Calculated results with some random noise added

m-HfO$_2$, N$_{\mathrm{O}}$-Sn$_{\mathrm{Hf}}$ by approximate HSE06 -> pair binding energy for neutral defects (positive if bound) -0.17 eV